A fitted model's guesses for possibly hypothetical materials

amorphous Al70Ti30 oxide was studied in ML-r2SCAN+rVV10 (remark: a learned potential made the glass), where its formation energy equals -3.25 eV/atom. amorphous Zn64Mg14W12Ga10 oxide was studied in ML-r2SCAN+rVV10 (remark: a learned potential made the glass), where its formation energy equals -1.92 eV/atom. Within ML-r2SCAN+rVV10, a-Y0.53K0.25P0.16Na0.06O1.35 (remark: a learned potential made the glass) is found to have a formation energy of -3.27 eV/atom. a-Te0.4Si0.39S0.21 was studied in ML-r2SCAN+rVV10 (remark: a learned potential made the glass), where its formation energy equals -0.15 eV/atom. a-Hf0.56B0.29Ti0.15O1.86 was studied in ML-r2SCAN+rVV10 (remark: a learned potential made the glass), where its formation energy equals -3.35 eV/atom. amorphous lanthanum oxynitride (LaO0.571N0.619) was studied in ML-r2SCAN+rVV10 (remark: a learned potential made the glass), where its formation energy equals -2.37 eV/atom. Within ML-r²SCAN, amorphous Co0.56B0.35Ta0.09 alloy (remark: a learned potential made the glass) is found to have a formation energy of -0.10 eV/atom. Within ML-r2SCAN+rVV10, amorphous Hf53Se29Ti18 oxide (remark: a learned potential made the glass) is found to have a formation energy of -2.91 eV/atom. Within ML-r2SCAN+rVV10, amorphous Al90Sc10 oxynitride with 7% N (remark: a learned potential made the glass) is found to have a formation energy of -3.14 eV/atom. a-Sn0.68Al0.25Zn0.07O1.81 was studied in ML-r2SCAN+rVV10 (remark: a learned potential made the glass), where its formation energy equals -2.06 eV/atom. a-W0.47Si0.27Ti0.19N0.07 was studied in ML-r²SCAN (remark: a learned potential made the glass), where its formation energy equals -0.16 eV/atom. Within ML-r2SCAN+rVV10, a-In0.55Si0.3Ge0.15O1.72 (remark: a learned potential made the glass) is found to have a formation energy of -2.15 eV/atom. a-In0.43Bi0.3Sn0.27O1.64 was studied in ML-r2SCAN+rVV10 (remark: a learned potential made the glass), where its formation energy equals -1.68 eV/atom. Within ML-r2SCAN+rVV10, a-Se0.55S0.35Bi0.1 (remark: a learned potential made the glass) is found to have a formation energy of 0.07 eV/atom. amorphous silicon strontium oxynitride (Si0.98Sr0.02O0.83N0.766) was studied in ML-r2SCAN+rVV10 (remark: a learned potential made the glass), where its formation energy equals -1.95 eV/atom. Within ML-r2SCAN+rVV10, a-S0.47Ge0.31Te0.17Si0.05 (remark: a learned potential made the glass) is found to have a formation energy of -0.23 eV/atom. amorphous W62As38 oxynitride with 26% N was studied in ML-r2SCAN+rVV10 (remark: a learned potential made the glass), where its formation energy equals -1.67 eV/atom. Within ML-r²SCAN, a-N0.77P0.16Fe0.07 (remark: a learned potential made the glass) is found to have a formation energy of -0.29 eV/atom. Within ML-r2SCAN+rVV10, amorphous Sb64Se36 (remark: a learned potential made the glass) is found to have a formation energy of -0.04 eV/atom. Within ML-r2SCAN+rVV10, a-Se0.75Si0.19As0.06 (remark: a learned potential made the glass) is found to have a formation energy of -0.19 eV/atom. Within ML-r2SCAN+rVV10, a-La0.62Al0.38Ox (remark: a learned potential made the glass) is found to have a formation energy of -3.56 eV/atom. Within ML-r2SCAN+rVV10, amorphous B80H10Ta10 at 2.146 g/cm³ (remark: a learned potential made the glass) is found to have a formation energy of 0.05 eV/atom. Within ML-r2SCAN+rVV10, a-Se0.42Te0.33As0.25 (remark: a learned potential made the glass) is found to have a formation energy of 0.04 eV/atom. a-B0.59Si0.34Zn0.07O1.64 was studied in ML-r2SCAN+rVV10 (remark: a learned potential made the glass), where its formation energy equals -2.64 eV/atom.